Estimated by a model fitted to DFT

Q: What does ML-estimated r2SCAN+rVV10 give for TmIn$_{3}$ (100) (Pm-3m) on Ti$_{4}$O$_{5}$ (001) (I4/m)?
A: The work of separation (WoS) is 2.06 J m-2.

Task: estimate the ML-estimated r2SCAN+rVV10 result for TaRuSb (110) (F-43m) on ZnSnAs$_{2}$ (101) (I-42d).
Answer: work of separation (WoS) 2.02 J m-2

Q: What does ML-estimated r2SCAN+rVV10 give for Pd (001) in contact with monazite-type LaPO$_{4}$ (010) (remark: this method failed a lab check: a work of adhesion's change between two substrates)?
A: The interfacial cleavage energy is 0.78 J m-2.

Q: What does ML-estimated r2SCAN+rVV10 give for TiAl (110) (P4/mmm) on TaO$_{2}$ (100) (P4$_{2}$/mnm)?
A: The work of separation (WoS) is 2.24 J m-2.